| compound | symmetry | theory | ferromagnetic stabilization energy relative to the lowest competing magnetic order [meV per magnetic atom] |
|---|---|---|---|
| Lu2CuMn | P2_1, No. 4 | ML-DFT (r2SCAN) | -42 |